Learned estimates of DFT results for materials that may not exist

[ML-r²SCAN] tetragonal Al1 Ir2 Nb1 in P4/mmm, no. 123: resistivity at 300 K = 9.4 μΩ cm